Surrogate-model predictions

{"compound": "BaNb4O6(001)/UO3(100) interface", "method": "ML-predicted r2SCAN+rVV10", "remark": "this method failed a lab check: work of separation", "work of separation [J/m²]": 1.63}
{"compound": "MgPd(110)/TiO2(110) [P4_2/mnm] interface", "method": "ML-predicted r2SCAN+rVV10", "remark": "this method failed a lab check: work of separation", "work of separation [J/m²]": 1.4}
{"compound": "LuPO4(110)/AgScSe2(10-12) interface", "method": "ML-predicted r2SCAN+rVV10", "work of separation [J/m²]": 0.43}
{"compound": "Ti(0001) on top of B-terminated ReB2(0001)", "method": "ML-predicted r2SCAN+rVV10", "remark": "this method has passed no lab check, and failed one on pairs that react", "work of separation [J/m²]": 7.3}
{"compound": "I4/mmm MoSi2(001) on P6/mmm ZrB2(10-11)", "method": "ML-predicted r2SCAN+rVV10", "work of separation [J/m²]": 3.36}
{"compound": "In(101)/Ga(111) interface", "method": "ML-predicted r2SCAN+rVV10", "work of separation [J/m²]": 1.24}
{"compound": "Fd-3m Ti2C(100) on I4/m Ba2CaWO6(001)", "method": "ML-predicted r2SCAN+rVV10", "remark": "this method failed a lab check: work of separation", "work of separation [J/m²]": 3.01}
{"compound": "hexagonal CdSe(0001)A/Se(10-10) interface", "method": "ML-predicted r2SCAN+rVV10", "work of separation [J/m²]": 0.26}
{"compound": "Ti2GaN(0001)/NiSi2(110) interface", "method": "ML-predicted r2SCAN+rVV10", "work of separation [J/m²]": 4.28}
{"compound": "Cr(111)/Cs(111) interface", "method": "ML-predicted r2SCAN+rVV10", "work of separation [J/m²]": 0.57}
{"compound": "Ta2C(01-11)/ScPd3(111) interface", "method": "ML-predicted r2SCAN+rVV10", "work of separation [J/m²]": 3.41}
{"compound": "InN(11-20)/cubic CuI(110) interface", "method": "ML-predicted r2SCAN+rVV10", "work of separation [J/m²]": 0.6}
{"compound": "Pm-3m PrCd(100) on R-3m CuRhO2(01-12)", "method": "ML-predicted r2SCAN+rVV10", "remark": "this method failed a lab check: work of separation", "work of separation [J/m²]": 3.78}
{"compound": "Fm-3m ErSb(100) on R-3m Sb2Te3(0001)", "method": "ML-predicted r2SCAN+rVV10", "remark": "this method failed a lab check: work of separation", "work of separation [J/m²]": 0.45}
{"compound": "cubic CdSe(111)A/LiI(111) interface", "method": "ML-predicted r2SCAN+rVV10", "work of separation [J/m²]": 0.58}
{"compound": "TbMg(100)/Tb(10-10) interface", "method": "ML-predicted r2SCAN+rVV10", "work of separation [J/m²]": 2.25}